Approximate values from a learned model for materials that may not exist (not simulated directly).

| Crystal | Space group | Method | Atomization energy per atom with SOC [eV/atom] |
|---|---|---|---|
| Rh13Cu2Fe2Zn2Zr | P4/nmm, tetragonal | ML-r²SCAN | 4.91 |
| AgPtGa6 | Fm-3m, cubic | ML-r²SCAN | 3.18 |
| Mg2AuTi5 | Pnma, orthorhombic | ML-r2SCAN+rVV10 | 4.08 |
| In2AlSr4Ba4Ge | I-4, tetragonal | ML-r²SCAN | 2.58 |
| SnTl3F7 | P3, trigonal | ML-r2SCAN+rVV10 | 3.63 |
| Nb3Ru | Pm-3n | ML-r²SCAN | 6.57 |
| Na2YO2F | P-3m1 | ML-r²SCAN | 5.10 |
| MoScBiO6 | P-31c, trigonal | ML-r²SCAN | 5.45 |